## ULi$_2$Cs$_2$Se$_4$ (C2/m)
ML-r2SCAN+rVV10 results
predicted band gap: 0.75 eV

## Mo$_2$FeLiAsO$_7$ (P$\bar{4}$)
ML-r2SCAN+U results
predicted band gap: 1.44 eV